formula, symmetry, functional, predicted band gap [eV]
GeMg2N4Si, Pmn2_1, ML-G0W0 with spin-orbit coupling, 4.6
Mg2ScWO6, P1, ML-hybrid DFT (HSE06), 1.7